Estimated by a model fitted to DFT

Compound; Space group; System; Method; Result
monoclinic HfO2; -; As_O-Co_i pair; ML-estimated HSE06; binding energy (positive if they attract) (As_O(+3) + Co_i(+2) → As_O–Co_i(+5)) -0.64 eV
wurtzite GaN; -; nearest-neighbor pair of substitutional tantalum on the gallium sublattice and cadmium on the gallium site; surrogate HSE06; binding energy (positive if they attract) (Cd_Ga(-1) + Ta_Ga(+1) → Cd_Ga–Ta_Ga(0)) 0.69 eV
α-quartz SiO2; -; As in place of one Si atom beside Ag on the Si site; ML-HSE06; pair binding energy (Ag_Si(-3) + As_Si(-1) → Ag_Si–As_Si(-4)) -1.29 eV
hexagonal La2O3; P-3m1; Cr_i-N_i pair; ML-predicted HSE06; reaction energy gain for Cr_i(+4) + N_i(+2) → Cr_i–N_i(+6) -0.84 eV
wurtzite AlN; -; one Co atom in an interstitial position next to substitutional Ti on the Al site; estimated HSE06; binding energy (positive if they attract) (between neutral defects) 1.15 eV
alpha-Al2O3; R-3c; Cu-on-Al substitution paired with the Hf-on-Al substitution at nearest-neighbour distance; ML-estimated HSE06; neutral binding energy 6.12 eV
monoclinic ZrO2; -; Ag on Zr's site next to interstitial C; ML-predicted HSE06; pair binding energy at total charge -4 0.17 eV
bixbyite In2O3; -; Na_In-F_i complex; ML-HSE06; binding energy (positive if they attract) (Fermi level at the host's own trapped hole's level) 1.03 eV
4H-SiC; P63mc; P replacing a Si atom next to Pt on the Si site; ML-HSE06; binding energy, neutral complex from neutral partners 2.26 eV
CuAu-type InGaAs2; -; O on As's site next to O on As's site, an ordered alloy; ML-predicted HSE06; complex binding energy, O_As(+1) + O_As(+1) → O_As–O_As(+2) 0.09 eV
monoclinic Ga2O3; -; complex of a P_Ga substitution and a Ta_Ga substitution; ML-predicted HSE06; binding energy (attraction positive) for P_Ga(+1) + Ta_Ga(+1) → P_Ga–Ta_Ga(+2) 0.43 eV
hexagonal BN; -; defect pair of O substituting for N and vanadium at an interstitial site; surrogate HSE06; binding energy (positive if they attract) (between neutral defects) 2.02 eV
hafnon (HfSiO4); -; interstitial Mn atom and the Be interstitial on neighbouring sites; ML-estimated HSE06; binding energy in the neutral charge state 0.95 eV
zincite (ZnO); -; Te_O-Na_i pair; ML-estimated HSE06; defect-pair binding energy for Te_O(0) + Na_i(+1) → Te_O–Na_i(+1) 0.26 eV
rutile SnO2; -; Sr on Sn's site next to Y on Sn's site; ML-HSE06; binding energy at E_F = the valence band's top 0.77 eV
bulk 2H-MoS2; -; complex of F substituting for S and interstitial Mn; ML-estimated HSE06; pair binding energy at total charge 0 1.2 eV